ML-r²SCAN+rVV10 shifted to the HSE06 gap predicts that PSSe2Tl (space group Immm) has a birefringence Δn at 589 nm of 0.44. ML-r²SCAN shifted to the HSE06 gap predicts that TbGaO$_3$ (space group #2) has a birefringence Δn at 589 nm of 0.042. ML-r²SCAN shifted to the HSE06 gap + SOC predicts that Mo$_3$Se$_4$S$_2$ (space group #137) has a birefringence Δn at 589 nm of 1.26. ML-r²SCAN+rVV10 shifted to the HSE06 gap predicts that CH$_2$BrF (space group #4) has a birefringence Δn at 589 nm of 0.133. ML-r²SCAN+rVV10 shifted to the HSE06 gap gives Ba17Sc2Zn7Sb7P11 (space group P-1) a birefringence Δn at 589 nm of 0.54. ML-r²SCAN+rVV10 shifted to the HSE06 gap gives C12H9Br2CuB3S (space group Cc) a birefringence Δn at 589 nm of 0.47. ML-r²SCAN+U shifted to the HSE06 gap predicts that CuNbO$_3$F (space group #11) has a birefringence Δn at 589 nm of 0.212. ML-r²SCAN shifted to the HSE06 gap predicts that Lu$_3$(SeO$_3$)$_4$F (space group #186) has a birefringence Δn at 589 nm of 0.033. ML-r²SCAN shifted to the HSE06 gap predicts that CsLi2AuO2 (space group Pnnm) has a birefringence Δn at 589 nm of 0.104. ML-r²SCAN+U shifted to the HSE06 gap predicts that AcFeGe2O7 (space group P3121) has a birefringence Δn at 589 nm of 0.033. ML-r²SCAN+rVV10 shifted to the HSE06 gap gives NaAu$_2$PS$_4$ (space group #23) a birefringence Δn at 589 nm of 0.28. ML-r²SCAN+rVV10 shifted to the HSE06 gap predicts that ordered Zn$_{0.8}$Mg$_{0.2}$S (space group #166) has a birefringence Δn at 589 nm of 0.0221.